ML-r²SCAN+rVV10 predicts that monoclinic Sc2Pd5Bi3 in Pc, monoclinic has a longitudinal sound velocity of 3.7 km/s.